{"formula": "Ca2TiO4", "sg": "Pbca", "xc": "ML-DFT-HSE06", "estimated smallest direct band-gap energy E_g,dir [eV]": 4.42}
{"formula": "Ti4SnZnC2", "sg": "P-6m2", "xc": "ML-DFT-r2SCAN", "real part of the dielectric function at 633 nm": 1.7}
{"formula": "BaCrAl5", "sg": "P4/mmm", "xc": "ML-DFT-r2SCAN", "interband imaginary permittivity ε″ at 1 eV": 31.1}
{"formula": "Sr2ZrTiNi", "sg": "P4/mmm", "xc": "ML-DFT-r2SCAN", "elastic stiffness constant C11 [GPa]": 74}